Machine-learning estimates, not calculations

| compound | space group | system | theory | result |
|---|---|---|---|---|
| silicon | - | interstitial Li next to interstitial N | estimated HSE06 | energy gain upon Li_i(+1) + N_i(0) → Li_i–N_i(+1) 0.68 eV |
| wurtzite ZnO | - | Be substituting for Zn next to a Ga atom occupying a Zn site | ML-estimated HSE06 | binding energy at E_F = the valence band's top -0.13 eV |
| bixbyite In2O3 | Ia-3 | first-neighbour pair formed by an interstitial H atom and H at an interstitial site | ML-estimated HSE06 | binding energy (positive if they attract) (between neutral defects) -0.28 eV |
| 4H-SiC | - | complex of Bi on the C sublattice and one F atom in an interstitial position at nearest-neighbour separation | estimated HSE06 | binding energy in the neutral charge state 3.88 eV |
| monoclinic HfO2 | P21/c | nearest-neighbor pair of an extra, interstitial Cr atom and substitutional F on the O sublattice | ML-estimated HSE06 | charge-conserving binding energy for F_O(+1) + Cr_i(-2) → F_O–Cr_i(-1) 0.98 eV |
| wurtzite AlN | - | single Be interstitial paired with Cl on the N sublattice at nearest-neighbour distance | surrogate HSE06 | binding energy (positive if they attract) (Cl_N(+2) + Be_i(0) → Cl_N–Be_i(+2)) 0.47 eV |
| Hf0.5Zr0.5O2 in hafnia's polar orthorhombic form, with Hf and Zr in alternate (001) planes | - | Mg at a Hf site next to Sb substituting for Hf | estimated HSE06 | complex binding energy for total charge -3 -0.04 eV |
| hexagonal La2O3 | P-3m1 | Na on La's site next to Si on La's site | estimated HSE06 | defect-pair binding energy for Na_La(-2) + Si_La(-1) → Na_La–Si_La(-3) 0.1 eV |